Surrogate-model predictions.

At the ML-r2SCAN+U level, TiSbP3O12 (space group R-3) (remark: without LO-TO splitting) shows a top optical phonon of 1268 cm⁻¹. At the ML-HSE06 level, a S_N center in C4H5N3S (space group P-1) (remark: further charges may be stable) shows a transition level above valence band (+1/0) of 1.95 eV. At the ML model of a learned potential level, amorphous Ga oxide shows a density of 4.27 g/cm³. At the ML-r2SCAN+U level, a (0001)-oriented SrGeTeS6 surface (space group P312) shows an ionization potential of 4.46 eV. According to ML-r2SCAN+rVV10, In(101) bonded to TaC(110) (rock salt type) (remark: this method failed a lab check) has a work of separation of 2.56 J/m². At the ML-r2SCAN+rVV10 level, VTaGeO6 (space group Pc) shows an energy of formation of -2.62 eV per atom. According to ML-r2SCAN, a (10-12)-oriented Zr3Cu surface (space group P6_3/mmc) has a work function of 3.59 eV. At the ML-r2SCAN+rVV10 level, a (21-30)-oriented Al2La2H surface (space group P6_3/mmc) shows a work function of 3.18 eV. According to ML-r2SCAN+rVV10 with HSE06 band edges, Pca21 ZrO2(100) on Fm-3m LiF(100) has a valence offset (film less substrate) of 2.43 eV. At the ML-r2SCAN level, Cd3Al on a HfSiO4 substrate (remark: a learned potential made the glass; this method failed a lab check) shows an effective work function of 3.98 eV. At the ML-r2SCAN level, a-Zr90Ta10 (remark: a learned potential made the glass; the modulus is about 15% above a fully relaxed glass's) shows a Young's modulus of 65 GPa. According to ML-r2SCAN+rVV10 with HSE06 band edges, S vacancy in SSnO3 (space group P21/m) (remark: further charges may be stable) has a transition level above valence band (+1/0) of 0.78 eV. According to ML-r2SCAN, the Cu host with Tl solute at T = 400 K has a free energy of segregation to grain boundaries of -0.77 eV. According to ML-r2SCAN, YNi9Si3 (space group C2/m) has a plasma frequency of 2.96 eV. At the ML-r2SCAN with HSE06 band edges level, TiNi2Ga/GaN(10-10) (remark: this method failed a lab check) shows an electron barrier of 0.74 eV. At the ML-r2SCAN level, a (10-13)-oriented Ni3Cu2Zn3N2 surface (space group P-3m1) shows an adsorption energy of CH3 by r2SCAN of 0.33 eV.